Crystal  Theory  Remark  E<sub>c</sub> − E<sub>F</sub> at the interface [eV]
Sc3In on AlN(10-10)  ML-r²SCAN with HSE06 band edges  this method failed a lab check  2.37
ZrAl3 on SiGe(001)  ML-r²SCAN with HSE06 band edges  this method failed a lab check  0.48
RhGa on H-terminated diamond(111)  ML-r²SCAN with HSE06 band edges  this method failed a lab check  4.76
film of Nb<sub>3</sub>Au<sub>2</sub> on H-terminated diamond(111)  ML-r²SCAN with HSE06 band edges  this method failed a lab check  4.77
Lu3Si5 on AlGaN2(0001)  ML-r²SCAN with HSE06 band edges  this method failed a lab check  1.57
film of RuB<sub>2</sub> on InGaP<sub>2</sub>(110)  ML-r²SCAN with HSE06 band edges  this method failed a lab check  0.74
Nb2AlC on GaAs(001)  ML-r²SCAN with HSE06 band edges  this method failed a lab check  0.42
YAu on Si(110), with segregated N  ML-r²SCAN with HSE06 band edges  this method failed a lab check  0.41